Estimated by a model fitted to DFT

- monoclinic HfO2, Lu on Hf's site next to interstitial N: ML-predicted HSE06 (remark: shallow levels aren't counted) transition level above valence band (-2/-4) 3.92 eV